Within ML-DFT-r2SCAN, AsCd₂La₂LiS₄ (space group C2/m, no. 12) is found to have an estimated E_gap of 1.0 eV.
The (111) surface plane of In₁₂La₄Ni (space group Im3̄m, no. 229) was studied in ML-DFT-r2SCAN, where its surface formation energy equals 0.9 J/m².
Within ML-DFT-r2SCAN, AlCuGa₇PSe₂₃ (space group P31m, no. 157) is found to have an average electron effective mass of 0.7 m0.
Br₄InLa (space group R3̄m, no. 166) was studied in ML-DFT-HSE06, where its estimated E_gap equals 3.5 eV.
orthorhombic GeS(100) on cubic BaTiO₃(100), fit 4 was studied in ML-r²SCAN+rVV10 with HSE06 band edges, where its valence band step from BaTiO₃ to GeS equals 2.3 eV.
Within ML-r²SCAN+rVV10, ReS₆W₂ (space group P3m1, no. 156) (temperature: 300) is found to have an isotopically pure average lattice thermal conductivity at room temperature (r2SCAN, BTE) of 121 W m⁻¹ K⁻¹.
Within ML-r²SCANh, C₂O₆Rb₂Sr (space group R3̄m, no. 166) is found to have a clamped-ion dielectric permittivity ε(∞) of 2.4.
Mn3(SeO3)4 (space group P21/c) was studied in ML-r²SCAN+U+rVV10, where its bulk modulus B equals 41 GPa.
RaZrF (space group R-3m) was studied in ML-DFT-r2SCAN, where its bulk modulus B equals 44 GPa.
Within an ML model of the study of adsorption in HSE06 (starting from r²SCAN+rVV10's structures), the (010) surface of Zr2Pd2Pb (space group Cmmm) is found to have an energy of adsorption of CO from the Heyd–Scuseria–Ernzerhof (HSE06) functional of -1.8 eV.
STe₂Zn₃ (space group P2₁, no. 4) was studied in ML-r²SCANh (remark: without LO-TO splitting), where its maximum zone-center phonon frequency (no LO-TO splitting) equals 299 cm^-1.
a-(SnO₂)₀.₉₃₈(In₂O₃)₀.₀₃₁(SiO₂)₀.₀₃₁ was studied in ML-r²SCAN+rVV10 (remark: a learned potential made the glass), where its E equals 125 GPa.